Estimated by a model fitted to DFT

F-43m BP(110) on P21/c Ca3WO6(010); estimated r2SCAN+rVV10; work of separation 1.64 J/m²
rhombohedral CaSnF₆ (01-12)/cubic cadmium selenide (110) stack; estimated r2SCAN+rVV10; work of separation 0.46 J/m²
P21 HfZrO4(001) [ferroelectric hafnia (100)] on Fm-3m Rb2PtCl6(100); estimated r2SCAN+rVV10; work of separation 0.28 J/m²
Fd-3m LaRh2(110) on Fm-3m HfN(100); estimated r2SCAN+rVV10; work of separation 3.09 J/m²
cubic Pd₁₃Te₃ (111)/hexagonal scandium diboride (0001) stack; estimated r2SCAN+rVV10; work of separation 4.27 J/m²
body-centered cubic niobium (111)/cubic indium phosphide (110) stack; estimated r2SCAN+rVV10 (remark: this method failed a lab check: work of separation); work of separation 3.18 J/m²
I4/mcm Hf2Si(001) on Pnma LaAsTe(101); estimated r2SCAN+rVV10 (remark: this method failed a lab check: work of separation); work of separation 1.89 J/m²
cubic yttrium dititanate (110)/orthorhombic strontium pyrotantalate (010) stack; estimated r2SCAN+rVV10; work of separation 1.01 J/m²
marcasite-type nickel diantimonide (101)/fcc copper (110) stack; estimated r2SCAN+rVV10; work of separation 1.98 J/m²
rhombohedral PdCoO₂ (01-12)/tetragonal praseodymium oxychloride (001) stack; estimated r2SCAN+rVV10 (remark: this method failed a lab check: work of separation); work of separation 0.5 J/m²
hexagonal Nb₂AlC (0001)/inverse perovskite Ti₃InN (111) stack; estimated r2SCAN+rVV10; work of separation 5.21 J/m²
titanium disilicide (010) [Cmcm]/monoclinic Nb₂Se (001) stack; estimated r2SCAN+rVV10; work of separation 2.48 J/m²
cubic YIr₂ (111)/cubic praseodymium hexaboride (111) stack; estimated r2SCAN+rVV10; work of separation 2.94 J/m²
P4/nmm InBi(001) on Fm-3m Pt(111); estimated r2SCAN+rVV10; work of separation 1.72 J/m²
Pm-3m LaPd3(111) on P3121 GeO2(10-10); estimated r2SCAN+rVV10 (remark: this method failed a lab check: work of separation); work of separation 2.75 J/m²
P4/mbm Mo3B2(201) on Fd-3m Ca2Ta2O7(110); estimated r2SCAN+rVV10 (remark: this method failed a lab check: work of separation); work of separation 1.12 J/m²
cubic ytterbium (111)/cubic trivanadium silicide (100) stack; estimated r2SCAN+rVV10; work of separation 2.43 J/m²
orthorhombic tungsten diphosphide (111)/tantalum nitride (10-10) [P-6m2] stack; estimated r2SCAN+rVV10; work of separation 1.89 J/m²
body-centered cubic tungsten (110)/tetragonal tetrapalladium sulfide (100) stack; estimated r2SCAN+rVV10; work of separation 4.97 J/m²
tetragonal tin (110)/bixbyite dysprosium oxide (110) stack; estimated r2SCAN+rVV10 (remark: this method failed a lab check: work of separation); work of separation 0.88 J/m²
K(110) on ZrC(110) (rock salt structure); estimated r2SCAN+rVV10 (remark: this method has passed no lab check, and failed one on pairs that react); work of separation 0.97 J/m²
tetragonal Hf₃Si₂ (100)/cubic lanthanum monotelluride (100) stack; estimated r2SCAN+rVV10; work of separation 1.55 J/m²
face-centered cubic platinum (111)/orthorhombic platinum digermanide (101) stack; estimated r2SCAN+rVV10; work of separation 3.17 J/m²
fcc copper (110)/trigonal zirconium ditelluride (0001) stack; estimated r2SCAN+rVV10; work of separation 1.24 J/m²